Machine-learning estimates, not calculations

Task: estimate the estimated HSE06 result for the (Hf_Si + F_i) complex in zinc blende SiGe (ordered alloy structure).
Answer: pairing energy (positive if bound) for (Hf_Si-F_i)^+ from Hf_Si^0 + F_i^+ 0.47 eV

Q: What does surrogate HSE06 give for the (C_i + Co_i) complex in tetragonal GeO2?
A: The pairing energy (positive if bound) for (C_i-Co_i)^6+ from C_i^4+ + Co_i^2+ is -2.25 eV.

Task: estimate the surrogate HSE06 result for Mg on Si's site next to Zn on C's site in 4H-SiC in P63mc.
Answer: pairing energy (positive if bound) for (Mg_Si-Zn_C)^3- from Mg_Si^2- + Zn_C^- -0.64 eV

Task: estimate the ML-estimated HSE06 result for the (Si_C + Be_i) complex in cubic diamond (C).
Answer: pairing energy (positive if bound) for n-type limit, E_F = E_c 0.08 eV

Task: estimate the surrogate HSE06 result for the (Ga_Ti + Mn_Ti) complex in rutile TiO2 in P42/mnm.
Answer: pairing energy (positive if bound) for Fermi level at the host's own trapped hole's level 0.13 eV

Task: estimate the surrogate HSE06 result for Be on Ga's site next to Cl on As's site in zinc-blende GaAs in F-43m.
Answer: pairing energy (positive if bound) for p-type limit, E_F = E_v 0.89 eV

Q: What does ML-estimated HSE06 give for the (Li_Hf + F_i) complex in monoclinic HfO2 in P21/c?
A: The pairing energy (positive if bound) for neutral pair from neutral constituents is 0.63 eV.

Task: estimate the ML-predicted HSE06 result for the (Cd_Ga + Ga_N) complex in wurtzite GaN in P63mc.
Answer: pairing energy (positive if bound) for neutral pair from neutral constituents 2.56 eV